Surrogate-model predictions

Compound; Theory; Remark; Work of separation [J m-2]
cubic Ge(110) on top of pyrochlore Gd2Ti2O7(110); ML-predicted r2SCAN+rVV10; -; 0.75
Fm-3m Ir(111) on Fm-3m PtSn2(111); ML-predicted r2SCAN+rVV10; -; 2.66
hexagonal Tc(10-11) on top of hexagonal ZnO(11-20); ML-predicted r2SCAN+rVV10; this method failed a lab check: work of separation; 2.41
fcc Pt(110) on top of spinel MgSc2S4(110); ML-predicted r2SCAN+rVV10; this method failed a lab check: work of separation; 2.21